Compound  Space group  System  Method  Remark  Result
AlAs1−xSbx (x = 0.0625)/AlAs1−xPx (x = 0.75) heterostructure on GaAs(001)  -  -  ML-HSE06 + SOC  this method failed a lab check  conduction-band offset (AlAs0.25P0.75 minus AlAs0.9375Sb0.0625) -0.33 eV
VO(AsO4)  P212121  -  ML-r2SCAN+rVV10  -  electron band mass 3.7 mₑ
Te3Ni(OH)6I2  R-3m  -  ML-r2SCAN+U+rVV10  -  formation energy from the elements -0.85 eV per atom
Bi(0001) on BaO(001) (rock salt structure)  -  -  ML-r2SCAN+rVV10  this method failed a lab check  ideal work of separation 0.40 J/m2
Cs2TeBrClF4  P21/c  -  ML-r²SCAN  -  elastic shear modulus 5.2 GPa
trigonal Si3N4(10-10) grown on cubic SrZrO3(110)  -  -  ML-r2SCAN+rVV10 with HSE06 band edges  -  valence-band offset (Si3N4 minus SrZrO3) 1.54 eV
Sc4Rh2Pd  R-3m  (10-17) surface  ML-r²SCAN  -  E_surf 1.39 J/m2
BaW4O12  Im-3m  -  ML-r2SCAN+U  without LO-TO splitting  highest Γ-point phonon frequency 829 cm-1